EuOF [Pnma] by ML-r2SCAN+rVV10 (remark: without LO-TO splitting) => ω_max(Γ) 517 cm⁻¹
Sr7NbSi2N9(101) [P21/m], from the bulk band edges by ML-hybrid DFT (HSE06) => ionization potential 2.9 eV